Output of a DFT surrogate for materials that may not exist (not calculations)

We ran ML-r2SCAN with hybrid band edges on a Si<sub>0.9</sub>Al<sub>0.1</sub>O<sub>1.67</sub>N<sub>0.19</sub> gate dielectric on GaN (remark: a learned potential made the glass; this method failed a lab check) and found that its conduction-edge offset (barrier for electrons) is 3.83 eV.

When a LaAlO<sub>3</sub>/NaSb<sub>0.5</sub>Ta<sub>0.5</sub>O<sub>3</sub> heterostructure, pseudomorphic on LaScO<sub>3</sub>(001) is calculated with an ML model of a dielectric-dependent hybrid + SOC (remark: this method failed a lab check), the valence band offset (first layer relative to the second layer) is 0.43 eV.

We ran ML-r2SCAN+rVV10 on a-Ta<sub>0.81</sub>Lu<sub>0.19</sub>O<sub>2.31</sub> (remark: a learned potential made the glass) and found that its density is 7.90 g/cm³.

When the Tl(10-10)–1L-BiOBr interface is calculated with ML-r2SCAN+rVV10 with HSE06 band edges (remark: this method failed a lab check), the electron Schottky barrier is -0.48 eV.